# Machine-learning estimates (not calculations)

We ran ML-r2SCAN meta-GGA on BeZr₂N₃ in P3m1, no. 156 and found that its ρ_calc is 5.9 g/cm³.
When ScZn₃Pd₁₂ in P4/mmm, no. 123 is calculated with ML-r2SCAN meta-GGA, the bandwidth of hyperbolic dispersion is 0.00 eV.
When Ti₂BiRuPb₂O₇ in Pnma, no. 62 is calculated with ML-r2SCAN+U, the d ln M/d ln V is 0.8.
When HfTiV₄Ge₄C₄ in P1̄, no. 2 is calculated with ML-r2SCAN meta-GGA, the C12 is 93 GPa.